Machine-learning estimates for possibly hypothetical materials (not calculations)

formula; symmetry; theory; formation energy [eV atom⁻¹]
CoRuInSi (cobalt ruthenium indium silicide); P4mm; ML-DFT-r2SCAN; -0.25
Ta3NbGeC3; P3m1; ML-DFT-r2SCAN; -0.61
NaAgLa2O2Te2; Pccm; ML-r2SCAN+rVV10; -2.31
Er3Mg3PtGe2 (erbium magnesium platinum germanide); P-62m; ML-DFT-r2SCAN; -0.88